Surrogate-model predictions

compound; system; functional; migration barrier [eV]
tetragonal ZrO2; Ge on the Zr site paired with a Zr vacancy in the -4 charge state; estimated r2SCAN; 2.89